Surrogate-model predictions

ML-r²SCAN+rVV10 run on Ca(111) on C(111) (diamond structure) (remark: this method failed its lab check) finished: interfacial work of separation = 1.6 J m⁻²
ML-r²SCAN+rVV10 run on Nb (110) on top of MoN-terminated δ-MoN-structured MoN (11−20) (remark: this method has passed no lab check, and failed one on pairs that react) finished: interfacial work of separation = 4.5 J m⁻²
ML-r²SCAN+rVV10 run on P42/mnm GeO2(101) on P-3c1 Mg4Nb2O9(0001) finished: interfacial work of separation = 1 J m⁻²
ML-r²SCAN+rVV10 run on I-42d AgGaS2 (101)/I41/amd BaCu2O2 (101) interface finished: interfacial work of separation = 1.5 J m⁻²
ML-r²SCAN+rVV10 run on P4/mmm MnGa(001) on I4/m Nb5Te4(110) finished: interfacial work of separation = 1.7 J m⁻²
ML-r²SCAN+rVV10 run on Pb(001) on HfO2(101) (tetragonal zirconia structure) (remark: this method failed a lab check: a work of adhesion's change between two substrates) finished: interfacial work of separation = 0.4 J m⁻²
ML-r²SCAN+rVV10 run on C2/m Pt3Si (11-1)/P63/mmc Hf (0001) interface finished: interfacial work of separation = 5.4 J m⁻²
ML-r²SCAN+rVV10 run on P4/nmm LaCuOSe (100)/P63/m PrBr3 (10-10) interface finished: interfacial work of separation = 0.4 J m⁻²
ML-r²SCAN+rVV10 run on Im-3m Li (111)/P-6m2 TaN (11-20) interface finished: interfacial work of separation = 2.6 J m⁻²
ML-r²SCAN+rVV10 run on Imma BaAg2 (011)/P42/nmc ZrO2 (001) interface (remark: this method failed a lab check: work of separation) finished: interfacial work of separation = 0.9 J m⁻²
ML-r²SCAN+rVV10 run on Pm-3m LuPd (110)/Fm-3m Rh2P (110) interface finished: interfacial work of separation = 3.4 J m⁻²
ML-r²SCAN+rVV10 run on Cmcm NiB(111) on Pnma TiSi(001) finished: interfacial work of separation = 2.8 J m⁻²
ML-r²SCAN+rVV10 run on Pbcn FeAl3Si2 (100)/Im-3m Mo (100) interface finished: interfacial work of separation = 4.6 J m⁻²
ML-r²SCAN+rVV10 run on P-4m2 Si3Ge(112) [diamond structure (110)] on Fm-3m KBr(110) finished: interfacial work of separation = 0.4 J m⁻²
ML-r²SCAN+rVV10 run on Sc (0001) on top of VSi-terminated A15-structured V3Si (001) (remark: this method has passed no lab check, and failed one on pairs that react) finished: interfacial work of separation = 3.8 J m⁻²
ML-r²SCAN+rVV10 run on CuZn(110) on W5Si3(101) (W5Si3 structure) (remark: this method has passed no lab check, and failed one on pairs that react) finished: interfacial work of separation = 3.1 J m⁻²
ML-r²SCAN+rVV10 run on I41/amd Sn (110)/R-3m Bi4Te3 (10-11) interface (remark: this method failed a lab check: work of separation) finished: interfacial work of separation = 0.7 J m⁻²
ML-r²SCAN+rVV10 run on Pm-3m RuAl (111)/R-3m LiPb (10-11) interface finished: interfacial work of separation = 2.9 J m⁻²
ML-r²SCAN+rVV10 run on Pt3Sn (111) on top of baryte-structured BaSO4 (100) (remark: this method failed a lab check: a work of adhesion's change between two substrates) finished: interfacial work of separation = 0.5 J m⁻²
ML-r²SCAN+rVV10 run on C2/m Ta2Te3 (20-1)/Fm-3m TaN (100) interface finished: interfacial work of separation = 1.1 J m⁻²
ML-r²SCAN+rVV10 run on Pnma MgB4 (001)/Pnma GdAlO3 (110) interface finished: interfacial work of separation = 2.2 J m⁻²
ML-r²SCAN+rVV10 run on Pm-3m CoGa(110) on I-42d AgInTe2(110) (remark: this method failed a lab check: work of separation) finished: interfacial work of separation = 1.1 J m⁻²
ML-r²SCAN+rVV10 run on R-3m PtTe (0001)/Pm-3m YZn (110) interface finished: interfacial work of separation = 1.9 J m⁻²
ML-r²SCAN+rVV10 run on P4/mmm TiAlN2(001) [rock salt (100)] on Cmcm CaTi2O4(001) finished: interfacial work of separation = 2.4 J m⁻²
ML-r²SCAN+rVV10 run on Pnma SrNbO3 (100)/Pm-3m KMgH3 (110) interface (remark: this method failed a lab check: work of separation) finished: interfacial work of separation = 2.2 J m⁻²
ML-r²SCAN+rVV10 run on Cd(0001) on IrO2(110) (rutile structure) (remark: this method has passed no lab check, and failed one on pairs that react) finished: interfacial work of separation = 1.8 J m⁻²
ML-r²SCAN+rVV10 run on P4/mmm TiAl (001)/Fm-3m ScN (100) interface (remark: this method failed a lab check: work of separation) finished: interfacial work of separation = 2.6 J m⁻²
ML-r²SCAN+rVV10 run on Cu(001) on WSi-ended W5Si3(110) (W5Si3 structure) (remark: this method has passed no lab check, and failed one on pairs that react) finished: interfacial work of separation = 3.9 J m⁻²
ML-r²SCAN+rVV10 run on Ni(001) on Bi2O3(010) (bismite structure) (remark: this method failed a lab check: a work of adhesion's change between two substrates) finished: interfacial work of separation = 1.3 J m⁻²
ML-r²SCAN+rVV10 run on P63/mmc Cd (10-10)/Pnma IrSi (011) interface finished: interfacial work of separation = 2 J m⁻²
ML-r²SCAN+rVV10 run on I41md NbP(001) on Pmmn CrSBr(001) (remark: this method failed a lab check: work of separation) finished: interfacial work of separation = 0.8 J m⁻²
ML-r²SCAN+rVV10 run on I4/mcm Ni2B (110)/Pm-3m BaSnO3 (110) interface (remark: this method failed a lab check: work of separation) finished: interfacial work of separation = 2.3 J m⁻²